Estimated by a model fitted to DFT

ML-predicted r2SCAN+rVV10 run on YAg(111) (Pm-3m) covered by Ni3C(01-12) (R-3c) finished: interface separation energy = 3.9 J/m^2
ML-predicted r2SCAN+rVV10 run on Pd(111) on an Al-terminated Nb2AlC(0001) substrate (remark: this method has passed no lab check, and failed one on pairs that react) finished: work of interfacial separation per unit area = 4.9 J/m^2
ML-predicted r2SCAN+rVV10 run on Co2MnSi(111) (Fm-3m) covered by Ti2GaN(0001) (P63/mmc) finished: interface separation energy = 4.9 J/m^2
ML-predicted r2SCAN+rVV10 run on Pm-3m ZrRu(111) on Pm-3m MgAu(100) finished: interface separation energy = 3.1 J/m^2
ML-predicted r2SCAN+rVV10 run on P-6m2 TaN(11-20) on I-42d AgInTe2(110) (remark: this method failed a lab check: work of separation) finished: interface separation energy = 1.9 J/m^2
ML-predicted r2SCAN+rVV10 run on GdVO4(100) (I41/amd) covered by ZrO2(101) (P42/nmc) finished: interface separation energy = 1.4 J/m^2
ML-predicted r2SCAN+rVV10 run on La2BiO2(103) (I4/mmm) covered by ScB2(10-11) (P6/mmm) finished: interface separation energy = 1.8 J/m^2
ML-predicted r2SCAN+rVV10 run on R-3m B6As(10-11) on C2/m BaBiO3(10-1) finished: interface separation energy = 3.6 J/m^2
ML-predicted r2SCAN+rVV10 run on Ni3Si(100) (Pm-3m) covered by HoTe(100) (Fm-3m) finished: interface separation energy = 2.6 J/m^2
ML-predicted r2SCAN+rVV10 run on Ta2AlC(0001) (P63/mmc) covered by BaNbO3(100) (Pm-3m) finished: interface separation energy = 2.8 J/m^2
ML-predicted r2SCAN+rVV10 run on MnO2(100) (P42/mnm) covered by CuSe2(101) (Pnnm) (remark: this method failed a lab check: work of separation) finished: interface separation energy = 0.7 J/m^2
ML-predicted r2SCAN+rVV10 run on Cmcm Pd3S(110) on P-3m1 Ni2In3(01-11) finished: interface separation energy = 2.8 J/m^2
ML-predicted r2SCAN+rVV10 run on Zr2Si(101) (I4/mcm) covered by Re(10-10) (P63/mmc) finished: interface separation energy = 4.3 J/m^2
ML-predicted r2SCAN+rVV10 run on PbTiO3(100) (Pm-3m) covered by ZrPtGe(001) (Pnma) (remark: this method failed a lab check: work of separation) finished: interface separation energy = 1.6 J/m^2
ML-predicted r2SCAN+rVV10 run on Cmcm TiSi2(001) on Pna21 BeSiN2(010) (remark: this method failed a lab check: work of separation) finished: interface separation energy = 1.8 J/m^2
ML-predicted r2SCAN+rVV10 run on HoRh(110) (Pm-3m) covered by SrNbO3(100) (Pnma) finished: interface separation energy = 2.5 J/m^2
ML-predicted r2SCAN+rVV10 run on Pm-3m YbIn(100) on Pm-3m LaPd3(100) finished: interface separation energy = 3.1 J/m^2
ML-predicted r2SCAN+rVV10 run on Sc(0001) on NaF(001) (rock salt structure) (remark: this method failed a lab check: a work of adhesion's change between two substrates) finished: work of interfacial separation per unit area = 0.5 J/m^2
ML-predicted r2SCAN+rVV10 run on V2AlC(0001) (P63/mmc) covered by ThIr5(0001) (P6/mmm) finished: interface separation energy = 6.6 J/m^2
ML-predicted r2SCAN+rVV10 run on TbMg(110) (Pm-3m) covered by LaRh2(111) (Fd-3m) finished: interface separation energy = 2.1 J/m^2
ML-predicted r2SCAN+rVV10 run on AlP(110) (F-43m) covered by CuGaSe2(110) (I-42d) finished: interface separation energy = 1.7 J/m^2
ML-predicted r2SCAN+rVV10 run on P63/mmc Ru(10-10) on P63/mcm Hf5Ge3(10-11) finished: interface separation energy = 5 J/m^2
ML-predicted r2SCAN+rVV10 run on C(111) (Fd-3m) covered by Cr(110) (Im-3m) (remark: this method failed a lab check: work of separation) finished: interface separation energy = 5.3 J/m^2
ML-predicted r2SCAN+rVV10 run on Ir(111) (Fm-3m) covered by W(111) (Pm-3n) finished: interface separation energy = 6.4 J/m^2